Surrogate-model predictions

| crystal | functional | remark | W_sep [J m-2] |
|---|---|---|---|
| zinc-blende ZnTe(110)/tetragonal Cu2ZnGeS4(110) interface | estimated r2SCAN+rVV10 | - | 0.7 |
| Fd-3m Ge(100) on F-43m InP(110) | estimated r2SCAN+rVV10 | - | 1.3 |
| P-6m2 MoP(10-11) on Fm-3m PbS(111) | estimated r2SCAN+rVV10 | this method failed a lab check: work of separation | 1 |
| Ca(111) on top of NaTaO3(010) | estimated r2SCAN+rVV10 | this method failed a lab check: a work of adhesion's change between two substrates | 1.1 |
| B2 TiRe(110)/cubic ScS(100) interface | estimated r2SCAN+rVV10 | - | 2.5 |
| anti-ThCr2Si2-type Gd2BiO2(103)/L10 MnPt(101) interface | estimated r2SCAN+rVV10 | - | 1.9 |
| CsCl-type NdCd(100)/trigonal HfTe2(0001) interface | estimated r2SCAN+rVV10 | - | 1.5 |
| tetragonal Pd4Se(001)/hexagonal YB2(10-11) interface | estimated r2SCAN+rVV10 | - | 4 |
| cubic V3Si(110)/NaCl-type NaH(100) interface | estimated r2SCAN+rVV10 | this method failed a lab check: work of separation | 1.1 |
| tetragonal TaMoN(001)/trigonal MgI2(0001) interface | estimated r2SCAN+rVV10 | this method failed a lab check: work of separation | 0.4 |
| W(110) on top of Sr-ended SrZrO3(010) | estimated r2SCAN+rVV10 | this method failed a lab check: a work of adhesion's change between two substrates | 1.2 |
| WC-type MoP(10-10)/perovskite GdScO3(001) interface | estimated r2SCAN+rVV10 | this method failed a lab check: work of separation | 1.4 |
| hexagonal LiO(11-20)/cubic RbCl(110) interface | estimated r2SCAN+rVV10 | - | 0.5 |
| D03 LaMg3(111)/cubic HfW2(111) interface | estimated r2SCAN+rVV10 | - | 4 |
| Ba(110) on top of CoSi(001) | estimated r2SCAN+rVV10 | this method has passed no lab check, and failed one on pairs that react | 2.2 |
| La(111) on top of W2C(111) | estimated r2SCAN+rVV10 | this method has passed no lab check, and failed one on pairs that react | 3 |